Estimates for ideal, clean interfaces

| Formula | Theory | Work of separation [J/m2] |
|---|---|---|
| F-43m InP(111)A on P63/mmc Na3P(0001) | surrogate r2SCAN+rVV10 | 1 |
| Cu (111) [Fm-3m]/Hf5Si3 (10-11) [P63/mcm] stack | surrogate r2SCAN+rVV10 | 3.3 |
| P-3m1 Sb2Te(0001) on Fm-3m Ag(100) | surrogate r2SCAN+rVV10 | 1 |
| YSi2 (101) [I41/amd]/TaP (101) [I41md] stack | surrogate r2SCAN+rVV10 | 2.7 |